* amorphous Hf0.8Sr0.2O1.8 on monolayer MoS2: ML-r²SCAN with hybrid band edges (remark: a learned potential made the glass; this method failed a lab check) electron barrier 3.06 eV
* Rb2C2BrO2 (P-1): ML-DFT (r2SCAN) hole mass 8.7 m_e
* amorphous La59Ti21Pb20 oxide: ML-r²SCAN+rVV10 (remark: a learned potential made the glass) density 6.37 g/cm³
* AgCl(100) [Fm-3m]/Cs2Se3(010) [Cmc21] heterointerface: ML-r²SCAN+rVV10 with HSE06 band edges valence offset (film less substrate) -0.68 eV
* orthorhombic BaCo(PO4)2 (#63): ML-r²SCAN+U shear modulus 41.4 GPa
* tetragonal Be3Zr2O7 (#113): ML-hybrid DFT (HSE06) predicted band gap 5.13 eV
* Ta3N5(011) (pseudobrookite structure) covered by W(110): ML-r²SCAN+rVV10 with HSE06 band edges electron barrier 0.26 eV
* tetragonal CaPb4Se5 (#139): ML-hybrid DFT (HSE06) predicted band gap 1.07 eV
* orthorhombic LiSi2P3 (#36): ML-DFT (r2SCAN) mean lattice thermal conductivity with one isotope of each element at 300 K by the Boltzmann equation in r2SCAN 21.3 W/(m K)
* NbN(10-10) [P-6m2]/YBO3(100) [Cmcm] interface: ML-r²SCAN+rVV10 with HSE06 band edges (remark: this method failed a lab check) electron barrier 4.17 eV
* Ho(10-10) [P63/mmc]/CaO(100) [Fm-3m] interface: ML-r²SCAN+rVV10 with HSE06 band edges (remark: this method failed a lab check; 4f levels left out) electron barrier 0.76 eV
* AlAs1−xPx (x = 0.0625)/Cd0.3125Mg0.6875S0.9375Se0.0625 grown on GaAs(001): ML-HSE06 with spin–orbit coupling (remark: this method failed a lab check) electron barrier from the first layer into the second -0.23 eV